Estimates, from a fitted model

Columns: ML-estimated band gap [eV]; ML-estimated Young's modulus [GPa]; ML-estimated Debye temperature [K]; ML-estimated mean atomic volume [Å³]
Mg₀.₉Cd₀.₁Te (space group P6₃mc, no. 186): 3.11 33.2 190 33
ScNb2NO5: 2.52 222 540 11.3
RbLiGa2Se4 (space group P21/c): 2.81 35.8 200 27
NF₃: 9.68 7.2 140 15.7
K₂Sb₈S₃: 1.29 27.9 160 31
K0.4Rb0.6Cl (space group Fm-3m): 8.18 21.1 190 34
BaSnCu2O4: 1.91 79 300 15.8
CaH₄N₂: 4.48 48.6 450 10.4
OHgSN: 2.77 31.1 160 18.5
Mn₀.₉₉Fe₀.₀₁P₂: 0.32 303 700 13.2
CsHoZnS₃: 3.31 49.9 220 27
SnMg₄Se₆: 2.18 60 260 24
Pb₀.₉₁Eu₀.₀₉Se: 0.42 66 170 29
GaN0.9K0.1: 2.72 223 540 12.4
Mn₀.₉Zn₀.₁SiN₂ (space group Pna2₁, no. 33): 3.59 236 690 10.9
CsZn₂Br₅: 4.86 18.2 130 33